A machine-learned model estimated all of the following values to approximate the stated functional; they are not calculations or measurements. Some random noise has been added.

In this work, the pairing energy (> 0 is attractive) for neutral defects for Hf on Zn's site next to N on Te's site in ZnTe (F-43m) at the surrogate HSE06 hybrid DFT level is about 3.21 eV.
The predicted complex binding energy for neutral pair from neutral constituents (positive means attraction) for Ag in an interstitial position adjacent to Ta in an interstitial position in ferroelectric orthorhombic hafnium oxide, using surrogate HSE06 hybrid DFT, is about 0.2 eV.
Surrogate HSE06 hybrid DFT puts the E_b (neutral defects, energy cost of separating the pair) for B at the Zn position complexed with Si at the O position in B4 ZnO at 1.3 eV.
For a Nb interstitial defect complexed with a Na interstitial defect in α-quartz germania, we find the surrogate HSE06 hybrid DFT binding energy Eb (neutral pair from neutral constituents, positive if bound) to be about 1.48 eV.
Checked the surrogate HSE06 hybrid DFT binding energy (> 0 is attractive) for neutral defects for a F interstitial next to a Cd-on-Y substitution in C-type O3Y2 and got about 0.6 eV.
The predicted pairing energy (neutral defects, > 0 is attractive) for the zinc-rhenium pair (ZnZr–ReZr) in zirconium orthosilicate (#141), using surrogate HSE06 hybrid DFT, is 2.84 eV.
When Sb on S's site next to interstitial Nb in zinc-blende ZnS (F-43m) is treated with surrogate HSE06 hybrid DFT, the Eb (positive if bound) for neutral defects is 3.6 eV.
The value we adopt for the surrogate HSE06 hybrid DFT binding energy (positive if they attract) (between neutral defects) of a pair made of Ru in an interstitial position and Cu in an interstitial position in fluorite ceria is 0.26 eV.
We report the surrogate HSE06 hybrid DFT complex binding energy (neutral pair from neutral constituents, energy released on pairing) for C on O's site next to Sb on Si's site in HfSiO4 (I41/amd) as about 4.8 eV.
The surrogate HSE06 hybrid DFT prediction for the Eb (positive if bound) for neutral defects of Si on P's site next to interstitial F in zinc-blende GaP (F-43m) is 1.3 eV.
Question: For a C–Cr defect pair (C$_\text{O}$–Cr$_\text{i}$) in wurtzite BeO (P6$_{3}$mc), what is the pairing energy (isolated defects minus complex) for neutral pair from neutral constituents in surrogate HSE06 hybrid DFT? Answer: 7.9 eV.
Surrogate HSE06 hybrid DFT binding energy Eb (positive means attraction) for neutral defects for a C_Sn-Si_O pair in tetragonal SnO: 2.07 eV.
Based on surrogate HSE06 hybrid DFT, the binding energy (positive if they attract) (between neutral defects) for the As–Cu complex (As$_{\mathrm{Si}}$–Cu$_{\mathrm{Hf}}$) in hafnon (HfSiO$_4$) is estimated at 5.4 eV.
Using surrogate HSE06 hybrid DFT, we find that the association energy for neutral defects (isolated defects minus complex) for the $\mathrm{Sc_{i}}$–$\mathrm{Co_{i}}$ complex in AlAs is 1.9 eV.
For reference, the surrogate HSE06 hybrid DFT association energy for neutral defects (energy cost of separating the pair) for the complex formed by Li substituting for Zn and interstitial vanadium in zinc-blende ZnS (F-43m, No. 216) is 3.68 eV.
